Task: estimate the ML-r2SCAN+U result for Ra6Nb3Ga2CoO18 (#148) (at 300 K).
Answer: median lifetime (heat carriers) 15.5 ps